Surrogate-model predictions

Ta₂B(211) (I4/mcm)/Ta₂Ni(110) (I4/mcm) | estimated r²SCAN+rVV10 | W_sep: 5.41 J/m²
Cmcm TaB(111) on R3m GeTe(11-20) | estimated r²SCAN+rVV10 (remark: this method failed a lab check: work of separation) | W_sep: 2.05 J/m²
P63/mmc BaAgP(11-20) on R-3m RbLaS2(0001) | estimated r²SCAN+rVV10 | W_sep: 0.51 J/m²
Hf₅Si₃(10-10) (P6₃/mcm)/Cd(0001) (P6₃/mmc) | estimated r²SCAN+rVV10 | W_sep: 2.63 J/m²
RuAl(110) (Pm-3m)/V₃Sb(110) (Pm-3n) | estimated r²SCAN+rVV10 | W_sep: 4.79 J/m²
NbGa₃(001) (I4/mmm)/TlAgTe(100) (Pnma) | estimated r²SCAN+rVV10 (remark: this method failed a lab check: work of separation) | W_sep: 1.11 J/m²
P6/mmm YSi2(10-10) on P4132 Ta3Al2C(110) | estimated r²SCAN+rVV10 | W_sep: 3.33 J/m²
P63/m PrBr3(10-10) on P3121 BeF2(10-10) | estimated r²SCAN+rVV10 | W_sep: 0.54 J/m²
Al(111) on NbSi2(0001) (C40 structure) | estimated r²SCAN+rVV10 (remark: this method has passed no lab check, and failed one on pairs that react) | W_sep: 2.71 J/m²
Ir(110) (Fm-3m)/PrPt₂(110) (Fd-3m) | estimated r²SCAN+rVV10 | W_sep: 4.77 J/m²
Fd-3m LuRh2(100) on Pnma TiSi(110) | estimated r²SCAN+rVV10 | W_sep: 3.71 J/m²
P63/mmc Mg(0001) on Pnma LaAsTe(001) | estimated r²SCAN+rVV10 (remark: this method failed a lab check: work of separation) | W_sep: 0.85 J/m²
AlN(11-20) (P6₃mc)/B(11-20) (R-3m) | estimated r²SCAN+rVV10 | W_sep: 2.48 J/m²
YF₃(101) (Pnma)/NaTmS₂(0001) (R-3m) | estimated r²SCAN+rVV10 | W_sep: 0.58 J/m²
CoAl(110)/C49-structured HfSi₂(111) stack | estimated r²SCAN+rVV10 (remark: this method has passed no lab check, and failed one on pairs that react) | W_sep: 3.18 J/m²
NaH(100) (Fm-3m)/HfGeO₄(001) (I4₁/a) | estimated r²SCAN+rVV10 | W_sep: 0.83 J/m²
P21/m MoTe2(001) on P63mc CdSe(10-10) | estimated r²SCAN+rVV10 (remark: this method failed a lab check: work of separation) | W_sep: 0.27 J/m²
Pm-3m SrTl(110) on Pm-3m ScRh3(100) | estimated r²SCAN+rVV10 | W_sep: 2.9 J/m²
R-3 MgTiO3(0001) on P63/mmc Al5C3N(0001) | estimated r²SCAN+rVV10 | W_sep: 0.94 J/m²
TlBr(110) (Pm-3m)/Pr₂O₃(110) (Ia-3) | estimated r²SCAN+rVV10 | W_sep: 0.87 J/m²
HoTl(110) (Pm-3m)/YH₂(111) (Fm-3m) | estimated r²SCAN+rVV10 | W_sep: 1.48 J/m²
P-6m2 MoP(10-10) on Fm-3m Na2Se(110) | estimated r²SCAN+rVV10 (remark: this method failed a lab check: work of separation) | W_sep: 0.74 J/m²
Co₂MnGa(111) (Fm-3m)/Pt(110) (Fm-3m) | estimated r²SCAN+rVV10 | W_sep: 5.3 J/m²
V(110) (Im-3m)/Ir₂P(100) (Fm-3m) | estimated r²SCAN+rVV10 | W_sep: 6.74 J/m²
Sn(100) (I4₁/amd)/ScAl₃C₃(0001) (P6₃/mmc) | estimated r²SCAN+rVV10 (remark: this method failed a lab check: work of separation) | W_sep: 1.76 J/m²
Fm-3m LiI(110) on Fm-3m LiCl(100) | estimated r²SCAN+rVV10 | W_sep: 0.23 J/m²
C2/m Ni3Sn4(20-1) on P63/mmc TiSe(10-10) | estimated r²SCAN+rVV10 | W_sep: 1.58 J/m²
MoC(11-20) (P-6m2)/MgBe₂N₂(0001) (P-3m1) | estimated r²SCAN+rVV10 (remark: this method failed a lab check: work of separation) | W_sep: 2.05 J/m²
I41/amd YSi2(101) on R-3c Ni3C(11-23) | estimated r²SCAN+rVV10 | W_sep: 3.35 J/m²
TiSb₂(110) (I4/mcm)/NbRh₃(110) (Pm-3m) | estimated r²SCAN+rVV10 | W_sep: 3.46 J/m²
GdNbO₄(010) (C2/c)/CaGeN₂(110) (I-42d) | estimated r²SCAN+rVV10 | W_sep: 1.34 J/m²
Fm-3m ScB12(100) on Pnma PtGe(001) | estimated r²SCAN+rVV10 | W_sep: 2.35 J/m²